Neural-network predictions for possibly hypothetical materials (not simulated directly)

Calculations on Sc3Ag8 (C2/m) with ML-r2SCAN meta-GGA yield a resistivity–mean free path product along the worst axis of 24.1 ×10⁻¹⁶ Ω m².
Calculations on ScTiIrGe (P4mm) with ML-r2SCAN meta-GGA yield a resistivity–mean free path product along the worst axis of 25.3 ×10⁻¹⁶ Ω m².
Calculations on Zn₂FeB₆ (#55) with ML-r2SCAN meta-GGA yield a resistivity–mean free path product along the worst axis of 73 ×10⁻¹⁶ Ω m².
Calculations on Ca₃Au₂Sb (#156) with ML-r2SCAN meta-GGA yield a resistivity–mean free path product along the worst axis of 59 ×10⁻¹⁶ Ω m².
With ML-r2SCAN meta-GGA, we obtain for Ca₃Pd₂Si₄ (#12) a resistivity–mean free path product along the worst axis of 77 ×10⁻¹⁶ Ω m².
Calculations on ScNiSn₁₄B₂Sb₄ (#65) with ML-r2SCAN meta-GGA yield a resistivity–mean free path product along the worst axis of 82 ×10⁻¹⁶ Ω m².
With ML-r2SCAN meta-GGA, we obtain for ordered Mg₀.₆Zn₀.₄AlInSi₀.₄Sn₀.₆ (#63) a resistivity–mean free path product along the worst axis of 29.7 ×10⁻¹⁶ Ω m².
Calculations on AlGeTe₃ (#36) with ML-r2SCAN+rVV10 yield a resistivity–mean free path product along the worst axis of 68 ×10⁻¹⁶ Ω m².
Calculations on Ga₂NiZn₂ (#166) with ML-r2SCAN meta-GGA yield a resistivity–mean free path product along the worst axis of 13.2 ×10⁻¹⁶ Ω m².
Calculations on CaCu₈P₄ (#87) with ML-r2SCAN meta-GGA yield a resistivity–mean free path product along the worst axis of 31.4 ×10⁻¹⁶ Ω m².
With ML-r2SCAN meta-GGA, we obtain for HfTiAsPb (#187) a resistivity–mean free path product along the worst axis of 38.8 ×10⁻¹⁶ Ω m².
With ML-r2SCAN meta-GGA, we obtain for PtCu₄Zn₅ (#123) a resistivity–mean free path product along the worst axis of 10.8 ×10⁻¹⁶ Ω m².
With ML-r2SCAN meta-GGA, we obtain for Ca₂Sc₂₁Si₆Rh₁₁ (#186) a resistivity–mean free path product along the worst axis of 68 ×10⁻¹⁶ Ω m².
With ML-r2SCAN meta-GGA, we obtain for Sc15IrC8 (P3m1) a resistivity–mean free path product along the worst axis of 165 ×10⁻¹⁶ Ω m².
Calculations on Ca₂CoIrN₂ (#47) with ML-r2SCAN meta-GGA yield a resistivity–mean free path product along the worst axis of 196 ×10⁻¹⁶ Ω m².
With ML-r2SCAN meta-GGA, we obtain for Ca₂GaSi (#11) a resistivity–mean free path product along the worst axis of 77 ×10⁻¹⁶ Ω m².
Calculations on Sc₄MgGe₂S (#187) with ML-r2SCAN meta-GGA yield a resistivity–mean free path product along the worst axis of 49.1 ×10⁻¹⁶ Ω m².
Calculations on ZrVW₄ (#12) with ML-r2SCAN meta-GGA yield a resistivity–mean free path product along the worst axis of 12.0 ×10⁻¹⁶ Ω m².
Calculations on Sr₂Pt₃NGe₄ (#115) with ML-r2SCAN meta-GGA yield a resistivity–mean free path product along the worst axis of 57 ×10⁻¹⁶ Ω m².
Calculations on Pd9AgTh2 (P4/mmm) with ML-r2SCAN meta-GGA yield a resistivity–mean free path product along the worst axis of 33.1 ×10⁻¹⁶ Ω m².
With ML-r2SCAN meta-GGA, we obtain for Hf₄ZnGa₁₀Rh (#99) a resistivity–mean free path product along the worst axis of 53 ×10⁻¹⁶ Ω m².
With ML-r2SCAN meta-GGA, we obtain for Ru₃Ge (#123) a resistivity–mean free path product along the worst axis of 11.4 ×10⁻¹⁶ Ω m².
Calculations on SrCrCoP₂ (#119) with ML-r2SCAN meta-GGA yield a resistivity–mean free path product along the worst axis of 52 ×10⁻¹⁶ Ω m².
With ML-r2SCAN meta-GGA, we obtain for Au₃Mn₂Pt₃ (#71) a resistivity–mean free path product along the worst axis of 22.5 ×10⁻¹⁶ Ω m².